Properties predicted by machine learning

[ML-r2SCAN] orthorhombic Th₂Sn₂Bi₆TeO₂₀ [Immm, no. 71]: conduction-band Fröhlich electron–phonon coupling constant = 2.46
[ML-r2SCAN+rVV10 and r2SCAN] monoclinic InSiS₃ [C2/m, no. 12]: conduction-band Fröhlich electron–phonon coupling constant = 1.52
[ML-r2SCAN] monoclinic MnZnSi₄Sn₄O₁₄ [C2, no. 5]: conduction-band Fröhlich electron–phonon coupling constant = 3.20
[ML-r2SCAN] cubic Al₂SiO₅ [Im-3m, no. 229]: conduction-band Fröhlich electron–phonon coupling constant = 1.99
[ML-r2SCAN+rVV10 and r2SCAN] trigonal AgCd₂AlSe₂S₂ [P3, no. 143]: conduction-band Fröhlich electron–phonon coupling constant = 0.55
[ML-r2SCAN] hexagonal Na₃Sr₃GaP₄ [P6₃mc, no. 186]: conduction-band Fröhlich electron–phonon coupling constant = 0.90
[ML-r2SCAN] rhombohedral Li₂Ta₄O₁₁ [R-3c, no. 167]: conduction-band Fröhlich electron–phonon coupling constant = 3.33
[ML-r2SCAN] orthorhombic NaZnGeO₃(OH) [P2₁2₁2₁, no. 19]: conduction-band Fröhlich electron–phonon coupling constant = 2.13